Predictions of a model fitted to DFT for materials that may not exist (not simulated directly).

| Formula | Space group | System | Method | Remark | Result |
|---|---|---|---|---|---|
| Zr₂Cu₃Al₅ | P4mm | - | ML-r²SCAN | - | resistivity ρ at 300 K 17.0 μΩ cm |
| Pd₅MgP | P4/mmm | Pd_Mg–Mg_Pd double antisite, charge: 0 | ML-r²SCAN | - | site-exchange energy for two neighboring atoms 1.90 eV |
| LaInO₃/KTaO₃ heterojunction, pseudomorphic on BiSc₀.₇₅In₀.₂₅O₃(001) | - | - | an ML model of a dielectric-dependent hybrid with spin–orbit coupling | this method failed a lab check | conduction band offset ΔEc (positive if lower in LaInO₃) -1.41 eV |
| Dy₂HoSc | R-3m | - | ML-r²SCAN | - | bulk modulus K 42.9 GPa |
| La₂AlWN₅ | I4mm | - | ML-r²SCAN | - | predicted energy gap 0.50 eV |
| SSn₉O₂₀ | C2/m | Sn_S–S_Sn double antisite, charge: 0 | ML-r²SCAN | - | site-exchange energy for two neighboring atoms 0.80 eV |
| WSi₂ (110) contact to ML MoSe₂ | - | - | ML-r²SCAN+rVV10 with HSE06 band edges | this method failed a lab check | electron injection barrier 0.60 eV |
| chalcopyrite BeGeP₂ | - | Al at the Be position (AlBe), in the growth that favours it most | ML-r²SCAN with HSE06 band edges | further charges may be stable | E_form (EF at midgap) 0.25 eV |
| amorphous Hf₀.₈Y₀.₂O₁.₁₆N₀.₅ on top of 4H-SiC | - | - | ML-r²SCAN with hybrid band edges | a learned potential made the glass; this method failed a lab check | conduction band offset ΔEc (positive if lower in 4H-SiC) 0.12 eV |
| interface between RuAl (110) and Li₂SiO₃ (100) | - | - | ML-r²SCAN+rVV10 with HSE06 band edges | - | electron injection barrier 3.16 eV |
| SrPb₂O₂Br₂ | C2/m | - | ML-HSE06 | - | predicted energy gap 3.44 eV |
| ZnSe0.75Te0.25/Hg0.625Zn0.375S0.75Te0.25 on GaSb(001) | - | - | ML-HSE06 with spin–orbit coupling | this method failed a lab check | valence band offset ΔEv (positive if lower in Hg₀.₆₂₅Zn₀.₃₇₅S₀.₇₅Te₀.₂₅) 0.01 eV |
| La₂WO₆ | P2₁2₁2₁ | (001) slab, from the bulk band edges | ML-r²SCAN | - | ionization energy 5.84 eV |
| HfMnP | P-62m | - | ML-r²SCAN | - | heat of formation -1.00 eV per atom |
| Fe₉Ge | R-3m | Fe vacancy hopping, path: the easiest | ML-r²SCAN on a learned potential's paths | - | Em 0.51 eV |
| AlAs0.8125Sb0.1875/Si0.125Ge0.875 on Si0.75Ge0.25(110) | - | - | ML-HSE06 with spin–orbit coupling | this method failed a lab check | valence band offset ΔEv (positive if lower in Si₀.₁₂₅Ge₀.₈₇₅) -0.72 eV |